Estimates, from a fitted model

# ML-estimated dielectric constant; ML-estimated shear modulus [gigapascals]; ML-estimated incompressibility [gigapascals]; ML-estimated atomic volume [Å^3]
Cs2OsCl6 5.8 6.0 12 29.6
Sr0.8Ca1.2YNbNd0.016O6.032 (Fm-3m) 30.9 75 140 13.53
Sm2ZnO4 15.4 55 130 14.69
Ge1.7W0.3N2O 8.6 60 90 14.18
B2P4Pb3O16 17.4 37.3 64 12.41
In3Sb5O12 13.6 28.4 62 15.42
orthorhombic Ca0.85Ba0.15MnO3 (Pnma) 37.7 101 170 10.78
Li3BiP2O8 (P21/c) 13.9 38.2 67 11.62